Surrogate-model predictions

According to estimated HSE06 hybrid DFT, a barium dopant on a lanthanum site next to a nitrogen dopant on an oxygen site in rhombohedral lanthanum aluminum oxide has a binding energy (positive if they attract) (between neutral defects) of 1.25 eV.

At the surrogate HSE06 hybrid DFT level, a lithium dopant on a tin site next to a titanium dopant on a tin site in rutile stannic oxide shows a binding energy (positive if they attract) (Li_Sn(-1) + Ti_Sn(0) → Li_Sn–Ti_Sn(-1)) of 0.84 eV.

According to ML-estimated HSE06 hybrid DFT, interstitial Cu next to interstitial Fe in diamond cubic Si (Fd-3m) has a binding energy (positive if they attract) (Cu_i(+1) + Fe_i(+1) → Cu_i–Fe_i(+2)) of -0.13 eV.

At the ML-predicted HSE06 hybrid DFT level, substitutional zinc next to the oxygen interstitial in Ge (germanium) shows a binding energy (positive if they attract) (Zn_Ge(-2) + O_i(0) → Zn_Ge–O_i(-2)) of 0.03 eV.

According to ML-HSE06 hybrid DFT, an indium dopant on a titanium site next to a sodium dopant on a titanium site in antiferrodistortive strontium titanium oxide has a binding energy (positive if they attract) (Fermi level at the host's own trapped hole's level) of 0.32 eV.

According to surrogate HSE06 hybrid DFT, a niobium dopant on an aluminum site next to the carbon interstitial in sapphire (aluminium oxide) has a binding energy (positive if they attract) (Nb_Al(+1) + C_i(+1) → Nb_Al–C_i(+2)) of 0.94 eV.

At the ML-HSE06 hybrid DFT level, As on Zr's site next to interstitial Na in monoclinic ZrO2 (P21/c) shows a binding energy (positive if they attract) (Fermi level at the conduction band's bottom) of 1.1 eV.

At the ML-predicted HSE06 hybrid DFT level, a hafnium dopant on a molybdenum site next to a tantalum dopant on a molybdenum site in molybdenite (molybdenum(IV) sulfide) (P63/mmc, No. 194) shows a binding energy (positive if they attract) (Hf_Mo(-1) + Ta_Mo(-1) → Hf_Mo–Ta_Mo(-2)) of -0.45 eV.